Learned estimates of DFT results for known or invented materials (not first-principles results)

Calculations on interstitial zinc (Zn_i) diffusion in cubic Zn7MnSi7Po (space group P213, cubic) (path: the easiest) with ML-r2SCAN on a learned potential's paths yield a diffusion barrier of 0.33 eV.